Predictions of a model fitted to DFT for real and hypothetical materials

When glassy (Ti0.65Ge0.35)O2 is calculated with ML-r2SCAN with HSE06's shift (remark: a learned potential made the glass; this method failed a lab check), the estimated optical band gap E_g from the Tauc plot is 4.25 eV.
We ran ML-r2SCAN with HSE06 band edges on P_Al in GaAlP2 (P-4m2, #115) (defect formation energy minimized over growth conditions) (remark: further charges may be stable) and found that its E_form (E_F at midgap) is 1.71 eV.
When the junction between BaxPb1−xHfO3 (x = 0.5) and BaHfxTi1−xO3 (x = 0.25) grown on AgTaO3(001) is calculated with an ML model of a dielectric-dependent hybrid with spin–orbit coupling (remark: this method failed a lab check), the VBM of Ba0.5Pb0.5HfO3 relative to BaHf0.25Ti0.75O3 is 0.63 eV.
We ran ML-HSE06 on Sr4HfSnPt2O12 (P213, #198) and found that its estimated E_gap is 3.53 eV.
We ran ML-r2SCAN on the (100) surface of Hg3NS (Pm-3m) and found that its surface energy is 0.18 J/m².
When V_As in Ga3BAs2P2 (P-43m, #215) is calculated with ML-r2SCAN with HSE06 band edges (remark: further charges may be stable), the (+1/0) level relative to the valence band maximum is 0.64 eV.
We ran ML-r2SCAN+rVV10 on R3c LiTaO3(11-20) on R-3m MgB9N(10-11) (remark: this method failed a lab check) and found that its work of separation is 2.46 J/m².
We ran ML-r2SCAN+rVV10 on Ti4HO2 (P-42m, #111) and found that its estimated E_gap is 0.00 eV.
We ran ML-r2SCAN on Bi solute in Pt at 900 K and found that its ΔG_seg (bulk → GB) is -0.66 eV.
When Sb and Sr on each other's sites in SrAg2Sb2 (P4/nmm) (charge: 0) is calculated with ML-r2SCAN, the ΔE for site exchange of a nearby atom pair is 2.27 eV.
We ran ML-r2SCAN on a neutral Ru vacancy in Fe4RuSi5 (R-3m) (Ru-rich) and found that its ΔE_f is 1.45 eV.
We ran ML-HSE06 with spin–orbit coupling on the junction between In0.3125Ga0.6875As0.5625Sb0.4375 and InxAl1−xAs (x = 0.5625) grown on InAs(001) (remark: this method failed a lab check) and found that its CBM of In0.5625Al0.4375As relative to In0.3125Ga0.6875As0.5625Sb0.4375 is 0.21 eV.